| crystal | functional | specific interface energy γ<sub>i</sub> [J m-2] |
|---|---|---|
| Zn/ZnO(0001) interface | ML-r2SCAN | 0.77 |
| PtGe/AlSb(110) interface | ML-r2SCAN | 0.10 |
| Ca<sub>2</sub>In/ZnO(10-10) interface | ML-r2SCAN | -3.38 |
| PdTe<sub>2</sub>/AlP(001) interface | ML-r2SCAN | 0.70 |
| NbSn<sub>2</sub>/N-terminated diamond(111) interface | ML-r2SCAN | 4.21 |
| LaGe/AlN(0001) interface | ML-r2SCAN | 1.69 |
| TaN/BP(110) interface | ML-r2SCAN | -0.01 |
| La<sub>2</sub>Sn<sub>5</sub>/6H-SiC(0001) interface | ML-r2SCAN | 1.51 |
| ScPt/GaN(10-10) interface | ML-r2SCAN | -0.13 |
| TiCu/GaSb(110) interface | ML-r2SCAN | 0.16 |
| Mg<sub>3</sub>La/InGaAs<sub>2</sub>(001) interface | ML-r2SCAN | -1.29 |
| Mo<sub>3</sub>Ga/InAs(110) interface | ML-r2SCAN | 1.48 |
| PtGe<sub>2</sub>/AlGaAs<sub>2</sub>(001) interface | ML-r2SCAN | 0.72 |
| Pd<sub>5</sub>B<sub>2</sub>/AlN(0001) interface | ML-r2SCAN | 1.87 |
| Ta<sub>3</sub>B<sub>4</sub>/BeTe(110) interface | ML-r2SCAN | 1.91 |
| ZrRu on ZnTe(001) | ML-r2SCAN | 0.77 |